Note: every value here is a machine-learned estimate of the named method's result; none was calculated or measured. Some random noise has been added.

Density functional theory with estimated HSE06 hybrid DFT puts the binding energy for neutral pair from neutral constituents (energy cost of separating the pair) for interstitial C next to interstitial Cu in cubic BAs (F-43m) at about 1.62 eV.
We report the estimated HSE06 hybrid DFT binding energy (positive if they attract) (between neutral defects) for a Mn dopant on a Zr site complexed with a vacancy on the O sublattice (MnZr–VO) in monoclinic ZrO2 as about 3.5 eV.
Estimated HSE06 hybrid DFT puts the binding energy E_b for neutral defects (positive means attraction) for the Bi_O–Nb_i center in theta-aluminum(III) oxide at about 4.1 eV.
Next is Al incorporated on the Ge sublattice adjacent to vanadium in an interstitial position in α-quartz germanium dioxide, where estimated HSE06 hybrid DFT puts the binding energy (positive if they attract) (between neutral defects) at 5.33 eV.
System: the manganese interstitial next to the manganese interstitial in 3C-gallium phosphide; functional: estimated HSE06 hybrid DFT; complex binding energy (isolated defects minus complex) for neutral pair from neutral constituents: 2.39 eV.
Note on B on Mo's site next to Ti on Mo's site in 2H-MoS2 (P63/mmc): binding energy (positive if they attract) (between neutral defects) with estimated HSE06 hybrid DFT is 0.59 eV.
What does estimated HSE06 hybrid DFT give for the binding energy (cost of moving the two defects far apart, all species neutral) of the palladium adatom paired with an adsorbed boron atom at nearest-neighbour distance in 1L-WSe₂? 1.10 eV.
